According to ML-r²SCAN+rVV10, Sc₂Sr₂Si₂O in I4/mmm has a width of the energy range where the principal components of Re ε differ in sign of 0.000 eV. According to ML-r2SCAN meta-GGA, ZnPdTiSi₂ in I-4m2 has a width of the energy range where the principal components of Re ε differ in sign of 0.000 eV. According to ML-r²SCAN+rVV10, Pt₄As₃Se in R3m has a width of the energy range where the principal components of Re ε differ in sign of 0.000 eV. At the ML-r²SCAN+rVV10 level, In₂LaSr₂Te₄ in C2/m shows a width of the energy range where the principal components of Re ε differ in sign of 0.252 eV. At the ML-r2SCAN meta-GGA level, Sc4Zn3Pd in P-4m2 shows a width of the energy range where the principal components of Re ε differ in sign of 0.000 eV. According to ML-r2SCAN meta-GGA, Sr₁₅Ga₄FeTe₈Rh₂ in Cmcm has a width of the energy range where the principal components of Re ε differ in sign of 0.002 eV. At the ML-r2SCAN meta-GGA level, Sn2PdGe3 in P6/mmm shows a width of the energy range where the principal components of Re ε differ in sign of 0.000 eV. At the ML-r2SCAN meta-GGA level, MnIrLa₂As₂O₂ in P-4m2 shows a width of the energy range where the principal components of Re ε differ in sign of 0.328 eV. At the ML-r2SCAN meta-GGA level, Ni₂Ca₅As in I4/mcm shows a width of the energy range where the principal components of Re ε differ in sign of 0.000 eV. At the ML-r2SCAN meta-GGA level, CuCo₄ in Immm shows a width of the energy range where the principal components of Re ε differ in sign of 0.000 eV. At the ML-r2SCAN meta-GGA level, Pd₃Ti₂Sb in C2/m shows a width of the energy range where the principal components of Re ε differ in sign of 0.000 eV. At the ML-r2SCAN meta-GGA level, Cu4Au3Sb2 in C2/m shows a width of the energy range where the principal components of Re ε differ in sign of 0.000 eV. According to ML-r2SCAN meta-GGA, Pt₂TiNb in P4/mmm has a width of the energy range where the principal components of Re ε differ in sign of 0.000 eV. At the ML-r2SCAN meta-GGA level, LiCrHf₂ in P4/mmm shows a width of the energy range where the principal components of Re ε differ in sign of 0.000 eV. At the ML-r2SCAN meta-GGA level, Ca2Pt6Ge in P-3m1 shows a width of the energy range where the principal components of Re ε differ in sign of 0.000 eV. At the ML-r2SCAN meta-GGA level, Sc₄O₃S in Cmmm shows a width of the energy range where the principal components of Re ε differ in sign of 0.001 eV.